{"compound": "non-crystalline In2O3–SiO2–SnO2 (53.8 mol% In2O3, 36.9 mol% SiO2, 9.2 mol% SnO2)", "method": "ML-r²SCAN+rVV10", "remark": "a learned potential made the glass", "average distance between bonded atoms [Å]": 2.054}
{"compound": "non-crystalline ZrO2-Nb2O5 (molar ratio 86.4:13.6)", "method": "ML-r²SCAN+rVV10", "remark": "a learned potential made the glass", "average distance between bonded atoms [Å]": 2.102}
{"compound": "non-crystalline SiO2-ZnO-Al2O3 (molar ratio 94.9:4:1)", "method": "ML-r²SCAN+rVV10", "remark": "a learned potential made the glass", "average distance between bonded atoms [Å]": 1.629}
{"compound": "non-crystalline SiO2–HfO2–Al2O3 (49.2 mol% SiO2, 39.1 mol% HfO2, 11.7 mol% Al2O3)", "method": "ML-r²SCAN+rVV10", "remark": "a learned potential made the glass", "average distance between bonded atoms [Å]": 1.864}
{"compound": "non-crystalline WO3-B2O3 (molar ratio 88.3:11.7)", "method": "ML-r²SCAN+rVV10", "remark": "a learned potential made the glass", "average distance between bonded atoms [Å]": 1.799}
{"compound": "non-crystalline P30S30Ge29Se11", "method": "ML-r²SCAN+rVV10", "remark": "a learned potential made the glass", "average distance between bonded atoms [Å]": 2.303}
{"compound": "amorphous Ta96Sr4 oxide", "method": "ML-r²SCAN+rVV10", "remark": "a learned potential made the glass", "average distance between bonded atoms [Å]": 1.997}
{"compound": "non-crystalline Ge62Sb28S10", "method": "ML-r²SCAN+rVV10", "remark": "a learned potential made the glass", "average distance between bonded atoms [Å]": 2.567}